Al2SiO5 in Cmc21, O migration by the vacancy mechanism, charge: -2, path: the easiest
functional: ML-r2SCAN on a learned potential's paths
migration barrier: 1.13 eV

Cs2RuOSI5 in Pnma, Cs migration by the vacancy mechanism, charge: 1, path: the easiest
functional: ML-HSE06 on a learned potential's paths
migration barrier: 0.50 eV

NbPO4 in C2/c, v_{Nb} migration, ion charge: 3, path: the easiest
functional: ML-HSE06 on a learned potential's paths
migration barrier: 2.37 eV

Ag2ZnCS4 in P21/c, Ag migration by the vacancy mechanism, charge: 1, path: the easiest
functional: ML-r2SCAN on a learned potential's paths
migration barrier: 0.29 eV

NiCeGaO4 in R3m, v_{O} migration, ion charge: -2, path: the easiest
functional: ML-r2SCAN on a learned potential's paths
migration barrier: 0.68 eV

Ta2O in P-31m, v_{O} migration, path: the easiest
functional: ML-r2SCAN on a learned potential's paths
migration barrier: 2.29 eV

GaIn3P4 in P-43m, v_{In} migration, ion charge: 3, path: the easiest
functional: ML-r2SCAN on a learned potential's paths
migration barrier: 1.70 eV

NbON in P2_1/c, v_{O} migration, ion charge: -2, path: the easiest
functional: ML-HSE06 on a learned potential's paths
migration barrier: 1.07 eV